These calculated values have been blurred a little, so none is exact

When the vacancy-Be pair (V_O–Be_Ga) in beta-Ga2O3 in C2/m is calculated with approximate HSE06, the pairing energy (n-type limit, EF = Ec, isolated defects minus complex) is 0.31 eV.
When the O-N pair (O_P–N_P) in zinc-blende GaP is calculated with approximate HSE06, the acceptor ionization energy (0/-) is 1.46 eV.